{"compound": "rhombohedral BaTiF6(11-20)/trirutile MgSb2O6(100) interface", "method": "ML-r2SCAN+rVV10 with HSE06 band edges", "valence band step from the substrate to the film [eV]": -2.5}
{"compound": "ZrW gate on amorphous SiO2", "method": "ML-DFT-r2SCAN", "remark": "a learned potential made the glass; this method failed a lab check", "gate electrode EWF [eV]": 3.7}
{"compound": "hexagonal BiInS3", "space_group": "P6_3/mmc", "system": "(10-10) facet, from the bulk band edges", "method": "ML-r2SCAN+U", "ionisation energy [eV]": 5.8}
{"compound": "GaThO3F", "space_group": "R-3m", "method": "ML-DFT-r2SCAN", "shear modulus μ [GPa]": 74}
{"compound": "orthorhombic Th3AsSe2", "space_group": "Immm", "system": "selenium vacancy diffusion, ion charge: -2, path: the easiest", "method": "ML-r2SCAN on a learned potential's paths", "migration energy barrier [eV]": 2.0}
{"compound": "trigonal TaGa2Sb21C6", "space_group": "P-3m1", "method": "ML-r2SCAN+rVV10", "formation energy [eV/atom]": 0.1}
{"compound": "monoclinic V2NiSi2", "space_group": "C2/m", "method": "ML-DFT-r2SCAN", "bulk modulus B [GPa]": 183}
{"compound": "tetragonal SrTiN2(001)/rhombohedral CdCN2(11-20) interface", "method": "ML-r2SCAN+rVV10", "remark": "this method failed a lab check", "work of separation [J/m2]": 1.0}
{"compound": "orthorhombic VReN4H4", "space_group": "C222", "method": "ML-DFT-r2SCAN", "isotope-pure κph at T = 300 K, averaged over directions (BTE, r2SCAN) [W/mK]": 25}
{"compound": "a-Te0.46Ge0.33Se0.21", "method": "ML-r2SCAN+rVV10", "remark": "a learned potential made the glass", "elastic modulus (E) [GPa]": 20}
{"compound": "rhombohedral MnCu2As2SeS6", "space_group": "R3", "system": "sulfur vacancy (V_S), at the chemical potential limit most favorable to the defect", "method": "ML-r2SCAN with HSE06 band edges", "remark": "further charges may be stable", "formation energy (EF = Eg/2) [eV]": 1.3}
{"compound": "hexagonal InGaO3(11-20)/tetragonal Cu2ZnGeSe4(001) interface", "method": "ML-r2SCAN+rVV10 with HSE06 band edges", "valence band step from the substrate to the film [eV]": -2.0}
{"compound": "interface of Zn0.375Cd0.375Mg0.25Se with AlPSb (6.25% Sb) grown on GaAs(001)", "method": "ML-HSE06 + SOC", "remark": "this method failed a lab check", "valence band step from the second layer to the first layer [eV]": -0.5}
{"compound": "Ti0.61Ni0.3B0.09 amorphous alloy", "method": "ML-DFT-r2SCAN", "remark": "a learned potential made the glass; the modulus is about 15% above a fully relaxed glass's", "elastic modulus (E) [GPa]": 111}
{"compound": "monoclinic ThSiSe4", "space_group": "P2_1/c", "system": "(100) facet", "method": "ML-DFT-PBEsol", "ionisation energy [eV]": 6.0}
{"compound": "AlAs0.9375Sb0.0625/In0.5Al0.5As0.875P0.125 on GaAs(110)", "method": "ML-HSE06 + SOC", "remark": "this method failed a lab check", "valence band step from the second layer to the first layer [eV]": -0.3}
{"compound": "amorphous Al69B25P6 oxide", "method": "ML-r2SCAN+rVV10", "remark": "a learned potential made the glass", "elastic modulus (E) [GPa]": 118}
{"compound": "orthorhombic Y2Sc2In3Co", "space_group": "Immm", "system": "(110) facet", "method": "an ML model of the study of adsorption in HSE06 (starting from r2SCAN's structures)", "CO adsorption energy (HSE06) [eV]": -2.1}
{"compound": "monoclinic AgRb7U2O10", "space_group": "Cm", "method": "ML-G0W0 with spin-orbit coupling", "estimated electronic band gap [eV]": 4.3}
{"compound": "Ni(111) on LiGaO2(010) (β-NaFeO2 structure)", "method": "ML-r2SCAN+rVV10 with HSE06 band edges", "electron barrier height [eV]": 1.7}
{"compound": "a-Te0.58Ge0.24As0.18", "method": "ML-DFT-HSE06", "remark": "a learned potential made the glass", "estimated band gap excluding tail states [eV]": 1.3}
{"compound": "interface of InGaAs (56.25% In) with InAlP (37.5% In) grown on In0.25Al0.75As(001)", "method": "ML-HSE06 + SOC", "remark": "this method failed a lab check", "conduction band step from the first layer to the second layer [eV]": 0.5}
{"compound": "monoclinic BaLi4Zn3Sn5O16", "space_group": "P2_1/c", "method": "ML-DFT-r2SCAN", "average electron effective mass [m_e]": 0.3}
{"compound": "wurtzite-stannite Cu2MgSiS4", "method": "ML-r2SCAN and PBEsol+U", "static dielectric constant ε0": 8}